Machine-learning estimates, not calculations

ML-HSE06 gives C on Hf's site next to interstitial Co in HfO2 (Pca21) (remark: shallow levels aren't counted) a (−4/−5) CTL above the VBM of 5.34 eV.
ML-r2SCAN gives N migration by the vacancy mechanism in SiC (F-43m) (3C, on Si's site, paired with a vacancy of Si, charge -1) a migration barrier of 5.75 eV.